| Crystal | Symmetry | Functional | Remark | Estimated smallest direct gap [eV] |
|---|---|---|---|---|
| triclinic Ga₈La₂O₁₅ | P-1 | ML-HSE06 | - | 4.73 |
| Na12Hf4Ti7VSe24 | P-1 | ML-HSE06 | - | 1.09 |
| CaV2O2F8 | C2/m | ML-r2SCAN+rVV10 | - | 3.83 |
| Li4BaBi2 | R-3m | ML-HSE06 | - | 1.27 |
| CuAl2AsS2 | I-4m2 | ML-HSE06 | - | 2.03 |
| hexagonal FO₁₂Sb₃Sr₅ | P6₃/m | ML-HSE06 | - | 5.07 |
| Mg(InF4)2 | C2/c | ML-HSE06 | - | 6.39 |
| monoclinic Cu₂Gd₃Ge₂Nd₃Te₁₄ | C2/m | ML-HSE06 | 4f levels left out | 0.80 |
| trigonal Cl₆CsK₂Rh | P-3m1 | ML-r2SCAN+rVV10 | - | 2.13 |
| orthorhombic Cd₂PbS₃ | Pmn2₁ | ML-HSE06 | - | 2.39 |
| orthorhombic MnS₂Sr | Pnma | ML-r2SCAN | - | 2.20 |
| orthorhombic Cl₂Mo₂S | Cmcm | ML-HSE06 | - | 1.87 |
| monoclinic F₅GeNi | P2₁/c | ML-r2SCAN+U | - | 3.82 |
| Zn2Sb2O7 | C2/c | ML-HSE06 | - | 2.84 |
| cubic cesium niobate | Fd-3m | ML-r2SCAN | - | 3.57 |
| SrCoAsO5 | P21/c | ML-r2SCAN | - | 1.30 |
| tetragonal O₃Pd₂Sr | I4₁/amd | ML-HSE06 | - | 2.81 |
| tetragonal CaCe₂Te₄ | I-42d | ML-r2SCAN+rVV10 | - | 0.76 |
| orthorhombic Ga₆O₁₄Y₄ | Fmm2 | ML-HSE06 | - | 3.17 |
| monoclinic Bi₂Se₄V | C2/m | ML-HSE06 | - | 1.38 |
| tetragonal O₈ScSi₂Ta | I-4m2 | ML-r2SCAN | - | 4.38 |
| triclinic Ca₂Cl₅Cu | P-1 | ML-r2SCAN+rVV10 | - | 3.28 |
| monoclinic C₁₄H₁₉O₃ | P2₁ | ML-r2SCAN+rVV10 | - | 3.41 |
| orthorhombic ordered Hf₀.₅Ti₀.₅O₂ | Cmmm | ML-r2SCAN+U | - | 2.79 |
| monoclinic AlCsTe₂ | P2₁/c | ML-r2SCAN+rVV10 | - | 2.63 |
| Be2SnSiP4 | I-4 | ML-r2SCANh | - | 1.92 |
| triclinic As₃Ba₂Mg₄Sb₂SnTe | P-1 | ML-HSE06 | - | 0.74 |
| triclinic Al₈NNa₇O₁₅Sr | P-1 | ML-HSE06 | - | 4.17 |
| triclinic As₆MgO₂₄V₅ | P1 | ML-HSE06 | - | 1.88 |
| triclinic C₂₆H₁₈Br₄CaN₄O₂ | P-1 | ML-r2SCAN+rVV10 | - | 2.51 |
| monoclinic CaCe₂O₂Se₂ | Cc | ML-r2SCAN | - | 0.53 |
| triclinic Hg₂Li₃O₆V | P-1 | ML-HSE06 | - | 3.47 |